Task: estimate the ML-r2SCAN+U result for NiIrAu2O4 in C2/m.
Answer: elastic constant C13 126 GPa

Q: What does ML-DFT (r2SCAN) give for ScZr2Pt2 in P4/mbm?
A: The elastic constant C13 is 120 GPa.

Task: estimate the ML-DFT (r2SCAN) result for Rh5IrMg4 in P4/mmm, #123.
Answer: elastic constant C13 119 GPa

Q: What does ML-r2SCAN+rVV10 and r2SCAN give for AlGaNa2Te4 in I-4, #82?
A: The elastic constant C13 is 25 GPa.

Q: What does ML-DFT (r2SCAN) give for Mo3F4 in P6_3/m, #176?
A: The elastic constant C13 is 31 GPa.

Q: What does ML-DFT (r2SCAN) give for manganese(VI) oxide in P2/c, #13?
A: The elastic constant C13 is 16 GPa.

Q: What does ML-DFT (r2SCAN) give for KFe3N3 in C222?
A: The elastic constant C13 is 42 GPa.

Q: What does ML-r2SCAN+rVV10 give for Ca4Na3I9Br2 in C2/m, #12?
A: The elastic constant C13 is 10 GPa.

Q: What does ML-DFT (r2SCAN) give for AgRu2Sc3 in P4/mmm, #123?
A: The elastic constant C13 is 77 GPa.

Q: What does ML-r2SCAN+rVV10 give for MgCdTe2 in Cm?
A: The elastic constant C13 is 30 GPa.

Q: What does ML-DFT (r2SCAN) give for RhOF in P2_1/c, #14?
A: The elastic constant C13 is 130 GPa.

Task: estimate the ML-r2SCAN+rVV10 result for LiH4PO8S in P2_1, #4.
Answer: elastic constant C13 18 GPa